Machine-learning estimates, not calculations

cubic Mo3Ga(110) deposited on fcc Al(110); ML-estimated r2SCAN+rVV10; ideal work of separation (W_sep) 4.66 J/m2
B2 TiTc(100) deposited on body-centered tetragonal In(001); ML-estimated r2SCAN+rVV10; ideal work of separation (W_sep) 3.16 J/m2
orthorhombic Cr3C2(100) deposited on L10 MnPt(110); ML-estimated r2SCAN+rVV10; ideal work of separation (W_sep) 4.17 J/m2
cubic YZn(100) deposited on L10 MnPt(001); ML-estimated r2SCAN+rVV10; ideal work of separation (W_sep) 3.4 J/m2
TiAl(101)/lithiophosphate-structured Li3PO4(010); ML-estimated r2SCAN+rVV10 (remark: this method failed a lab check: a work of adhesion's change between two substrates); separation work 0.87 J/m2
pyrite-type PdSb2(100) deposited on cubic ScSb(100); ML-estimated r2SCAN+rVV10; ideal work of separation (W_sep) 0.8 J/m2
cubic LaTe(100) deposited on tetragonal HfO2(001); ML-estimated r2SCAN+rVV10 (remark: this method failed a lab check: work of separation); ideal work of separation (W_sep) 0.95 J/m2
CsCl-type TmTl(110) deposited on tetragonal CoSn2(110); ML-estimated r2SCAN+rVV10; ideal work of separation (W_sep) 1.93 J/m2
Im-3m Ta(100) on I4/mmm Ba2SnO4(001); ML-estimated r2SCAN+rVV10 (remark: this method failed a lab check: work of separation); ideal work of separation (W_sep) 1.24 J/m2
413 MAX phase AlTi4N3(0001) deposited on tetragonal RbAlF4(100); ML-estimated r2SCAN+rVV10 (remark: this method failed a lab check: work of separation); ideal work of separation (W_sep) 0.65 J/m2
rhombohedral LiPb(11-20) deposited on rhombohedral AlF3(11-20); ML-estimated r2SCAN+rVV10 (remark: this method failed a lab check: work of separation); ideal work of separation (W_sep) 0.72 J/m2
α2-Ti3Al(0001) deposited on rhombohedral La4Ti3O12(0001); ML-estimated r2SCAN+rVV10 (remark: this method failed a lab check: work of separation); ideal work of separation (W_sep) 2.19 J/m2
P4/mcc TaTe4(110) on Fm-3m KBr(110); ML-estimated r2SCAN+rVV10 (remark: this method failed a lab check: work of separation); ideal work of separation (W_sep) 0.21 J/m2
tetragonal V3B2(201) deposited on orthorhombic VB(001); ML-estimated r2SCAN+rVV10; ideal work of separation (W_sep) 5.28 J/m2
cubic Mo3Si(100) deposited on cubic BaTe(100); ML-estimated r2SCAN+rVV10 (remark: this method failed a lab check: work of separation); ideal work of separation (W_sep) 1.53 J/m2
orthorhombic LaRh(010) deposited on tetragonal HgCdTe2(001) [zincblende (100)]; ML-estimated r2SCAN+rVV10 (remark: this method failed a lab check: work of separation); ideal work of separation (W_sep) 1.63 J/m2
trigonal Sb2Te(0001) deposited on orthorhombic SrSn(010); ML-estimated r2SCAN+rVV10; ideal work of separation (W_sep) 0.75 J/m2
Au(111)/MnP-structured NiGe(210); ML-estimated r2SCAN+rVV10 (remark: this method has passed no lab check, and failed one on pairs that react); separation work 2.09 J/m2
Pm-3m TiRu(100) on P4/mbm Nb3B2(110); ML-estimated r2SCAN+rVV10; ideal work of separation (W_sep) 4.86 J/m2
fcc Pt(110) deposited on fcc Pd(111); ML-estimated r2SCAN+rVV10; ideal work of separation (W_sep) 3.62 J/m2
hexagonal Re(0001) deposited on monoclinic Al2O3(100); ML-estimated r2SCAN+rVV10 (remark: this method failed a lab check: work of separation); ideal work of separation (W_sep) 0.86 J/m2
R3c BiFeO3(11-20) on F-43m ScPtSb(110); ML-estimated r2SCAN+rVV10; ideal work of separation (W_sep) 1.85 J/m2
D022 NbGa3(001) deposited on tetragonal BaMoO4(001); ML-estimated r2SCAN+rVV10 (remark: this method failed a lab check: work of separation); ideal work of separation (W_sep) 1.22 J/m2
cubic LaRh2(111) deposited on bcc Ta(111); ML-estimated r2SCAN+rVV10; ideal work of separation (W_sep) 3.82 J/m2